Compound & Symmetry & Theory & Interband ε2 (2 eV) \\
\hline
CsHf3Bi4As & P-4 & ML-r2SCAN & 13.3 \\
Y$_{2}$PdMgAl$_{4}$ & Amm2, No. 38 & ML-r2SCAN & 23.3 \\
Ag6GaSb & P4/mmm & ML-r2SCAN & 11.1 \\
ScPd$_{3}$Sb & Cmcm, No. 63 & ML-r2SCAN & 14.1 \\
CaNb$_{2}$BiN & P4/mmm, No. 123 & ML-r2SCAN & 17.5 \\
AgTe$_{2}$I & Pmma, No. 51 & ML-r2SCAN+rVV10 & 9.9 \\
ScCo$_{2}$Al$_{5}$ & Immm, No. 71 & ML-r2SCAN & 18.3 \\
Ge$_{2}$Pt$_{7}$ZnSi$_{3}$ & I$\bar{4}$m2, No. 119 & ML-r2SCAN & 23.3 \\
Sr$_{2}$CoGa$_{2}$ & C2/m, No. 12 & ML-r2SCAN & 14.6 \\
Na$_{4}$CaAg & P4/mmm, No. 123 & ML-r2SCAN & 1.53 \\
Hf$_{2}$PdGa & Amm2, No. 38 & ML-r2SCAN & 17.1 \\
LiAg$_{40}$Au$_{15}$ & P1, No. 1 & ML-r2SCAN & 1.68 \\